| crystal | symmetry | case | method | diffusion energy barrier [eV] |
|---|---|---|---|---|
| LiOH·H2O | C2/m | H migration by the vacancy mechanism, charge: 2, path: the easiest | ML-HSE06 on a learned potential's paths | 0.33 |